Estimates, from a fitted model

Columns: ML-estimated formation energy [eV/atom]; ML-estimated Debye temperature θ_D [K]
Ca2Ga = -0.40, 270
YCu3.8Ga8.2 (#139) = -0.28, 360
NaS4Tc = -0.65, 220
Fe2Ge = -0.08, 360
Br6Rb2Zr = -1.91, 140
Al2Mn3Ni3O12 = -2.12, 630
NdSe4 = -1.17, 210
MgW2O7 = -2.35, 290
O9Rb2Si4 (#165) = -2.99, 550
Br18Cs2SnTi3 = -1.38, 130
GdH3K2O3 = -1.86, 310
Mn3O12Y2Zn3 = -2.42, 510
Cl6Cs2Nb = -1.97, 140
Nd2I3N = -1.74, 150
NbW7 = -0.05, 370
ErKMo2S8 (#60) = -1.00, 200
Zr2Co0.5Ru0.5 = -0.39, 240
CMo (#187) = -0.21, 780
CRb2S3 = -0.85, 160
Eu2H2N2O = -1.49, 330
Hg2Ni6 = 0.04, 270
TlRuI6 = -0.29, 100
Bi2La2S2 = -1.65, 210
Gd3Na3O12Te2 = -2.52, 410
Mg2Sb (#63) = -0.36, 260
Al7InO12 = -3.24, 760
Cd2O4Pd = -1.02, 330
SmCa2 = -0.02, 190
Ag2SiTe3 = -0.13, 150
Br5ErFe2S = -1.28, 150
HgNa6S16Si6 = -1.04, 240
GdZn3 = -0.37, 270